Estimates from a network trained on simulations for real and hypothetical materials

Q: What does ML-r2SCAN+rVV10 give for amorphous 69.6SiO2-24.2Al2O3-6.2SrO (mol%) (remark: a learned potential made the glass)?
A: The Young's modulus is 80 GPa.

Task: estimate the ML-HSE06 with spin–orbit coupling result for the interface of Al0.8125Ga0.1875P with In0.125Ga0.875P, pseudomorphic on GaAs(110) (remark: this method failed a lab check).
Answer: hole barrier from the first layer into the second -0.4 eV

Task: estimate the ML-HSE06 result for the aluminum phosphate(010) surface (Cmcm) (from the bulk band edges).
Answer: ionization potential 10.2 eV

Task: estimate the ML-r2SCANh result for Sr3Si2P4 (C2/c).
Answer: estimated band gap 1.7 eV

Task: estimate the ML-r2SCAN result for Li2ZnGa2Ge4Se14 (Imma).
Answer: static dielectric constant 12

Task: estimate the ML-r2SCAN result for Y3GaW4N12 (C2/m).
Answer: bulk modulus 124 GPa

Q: What does an ML model of a dielectric-dependent hybrid with spin–orbit coupling give for the interface of K0.5Ag0.5SbO3 with KTa0.25Nb0.75O3, pseudomorphic on LaAl0.5Ga0.5O3(001) (remark: this method failed a lab check)?
A: The hole barrier from the first layer into the second is 0.6 eV.

Task: estimate the ML-r2SCAN+rVV10 result for amorphous In53Ga38Zr9 oxide (remark: a learned potential made the glass).
Answer: Young's modulus 113 GPa